ML estimates for known or invented materials (not first-principles results).

With ML-HSE06 + spin-orbit coupling, we obtain for the GaAs₁₋ₓPₓ (x = 0.25)/AlAs₁₋ₓPₓ (x = 0.5625) heterojunction grown on In₀.₃₁₂₅Ga₀.₆₈₇₅P(001) a predicted first layer's gap of 1.7 eV. With ML-r²SCAN+U, we obtain for triclinic CaNi₂Ge₅IrO₁₆ (space group P1, No. 1) a magnetisation of 0.04 T. Calculations on monoclinic Lu₅LaN₆ (space group C2/m, No. 12) with ML-r²SCAN shifted to the HSE06 gap yield a direct absorption at 589 nm of 17 per μm. With ML-r2SCAN, we obtain for tetragonal RhPdNb₅Ta₃ (space group I4̄m2, No. 119) a permittivity at 633 nm (ε1) of -11.